Machine-learning estimates, not calculations

Formula	Functional	Remark	Work of separation [J m⁻²]
film of tetragonal ZrH2 (101) on ε-GaSe (0001)	ML-predicted r2SCAN+rVV10	this method failed a lab check: work of separation	0.4
film of cubic CsPbBr3 (100) on orthorhombic FeP2 (101)	ML-predicted r2SCAN+rVV10	-	0.8
Pm-3n Mo3Ge(111) on P-3m1 HfTe2(0001)	ML-predicted r2SCAN+rVV10	-	1.5
film of cubic HoTl (111) on cubic CoSi2 (110)	ML-predicted r2SCAN+rVV10	-	2.7
film of hcp Lu (0001) on hexagonal Ni3N (11-21)	ML-predicted r2SCAN+rVV10	-	4.6
Sr (001) on rutile-structured SnO2 (100)	ML-predicted r2SCAN+rVV10	this method failed a lab check: a work of adhesion's change between two substrates	2.3
film of β-Mo2N (001) on tetragonal BaSe3 (100)	ML-predicted r2SCAN+rVV10	this method failed a lab check: work of separation	2.4
film of cubic LuPd (110) on HfO2 (010) (Pbca)	ML-predicted r2SCAN+rVV10	this method failed a lab check: work of separation	2
film of fcc Ag (110) on β-Mo2N (001)	ML-predicted r2SCAN+rVV10	-	2.2
Pm-3m YAg(100) on P41212 SiO2(001)	ML-predicted r2SCAN+rVV10	this method failed a lab check: work of separation	3.4
film of hexagonal Ti (10-11) on fluorite CaF2 (111)	ML-predicted r2SCAN+rVV10	this method failed a lab check: work of separation	0.9
film of tetragonal Mo5Si3 (101) on cubic BeS (110)	ML-predicted r2SCAN+rVV10	this method failed a lab check: work of separation	1.4
film of tetragonal Ta5Si3 (110) on orthorhombic ZrSi (001)	ML-predicted r2SCAN+rVV10	-	4.4
film of bcc Nb (110) on cubic RbCaF3 (110)	ML-predicted r2SCAN+rVV10	this method failed a lab check: work of separation	0.9
Sb(0001) on Al-ended Ti2AlC(0001) (211 MAX structure)	ML-predicted r2SCAN+rVV10	this method has passed no lab check, and failed one on pairs that react	0.8
film of L10 NbIr (110) on hexagonal Hf5Ge3 (10-10)	ML-predicted r2SCAN+rVV10	-	4.9
film of B2 TiRe (111) on c-BN (111)B	ML-predicted r2SCAN+rVV10	this method failed a lab check: work of separation	4.4
film of NaCl-type ThGe (100) on hexagonal SrIn2P2 (0001)	ML-predicted r2SCAN+rVV10	this method failed a lab check: work of separation	1.6
Im-3m Cr(100) on Pm-3n V3Sn(110)	ML-predicted r2SCAN+rVV10	-	4.3
film of cubic FeRh (111) on fcc Al (100)	ML-predicted r2SCAN+rVV10	-	3.8
R-3m RbTmS2(10-14) on F-43m TiPtSn(110)	ML-predicted r2SCAN+rVV10	-	1.3
film of cubic SrHg (110) on L12 VIr3 (110)	ML-predicted r2SCAN+rVV10	-	3.3
Pm-3m ScPt3(100) on F-43m HfPdSn(100)	ML-predicted r2SCAN+rVV10	this method failed a lab check: work of separation	3.7
film of hexagonal WC (10-11) on orthorhombic YCuS2 (001)	ML-predicted r2SCAN+rVV10	this method failed a lab check: work of separation	1.4
film of hexagonal Nd (0001) on D022 NbGa3 (112)	ML-predicted r2SCAN+rVV10	-	2.7
film of cubic YIr2 (100) on fcc Pd (110)	ML-predicted r2SCAN+rVV10	-	4.3
Ba (110) on B-ended aluminium diboride-structured HfB2 (0001)	ML-predicted r2SCAN+rVV10	this method has passed no lab check, and failed one on pairs that react	3.1
film of fcc Co (110) on orthorhombic BaPd (010)	ML-predicted r2SCAN+rVV10	-	1.7
Pm-3m CoAl(100) on P6/mmm YCu5(10-10)	ML-predicted r2SCAN+rVV10	-	4.1
film of trigonal SiTe2 (0001) on rhombohedral RbSmSe2 (0001)	ML-predicted r2SCAN+rVV10	this method failed a lab check: work of separation	0.3
film of tetragonal ScPO4 (100) on rhombohedral YOF (0001)	ML-predicted r2SCAN+rVV10	-	0.6
film of Heusler Co2FeGa (100) on cubic InP (100)	ML-predicted r2SCAN+rVV10	this method failed a lab check: work of separation	3.1